Estimates for ideal, clean interfaces

Crystal & Theory & Remark & Interfacial work of separation [J m-2] \\
\hline
Pnma PtSi(011) on Pm-3m ScAl3(110) & surrogate r2SCAN+rVV10 & - & 2.5 \\
LaSn3(100) [Pm-3m] covered by Nb3Se4(11-20) [P63/m] & surrogate r2SCAN+rVV10 & - & 1 \\
Ba2ZnN2(101) [I4/mmm] covered by CoPt(101) [P4/mmm] & surrogate r2SCAN+rVV10 & this method failed a lab check: work of separation & 0.8 \\
KZnF3(110) [Pm-3m] covered by ScB2(10-11) [P6/mmm] & surrogate r2SCAN+rVV10 & this method failed a lab check: work of separation & 1.6 \\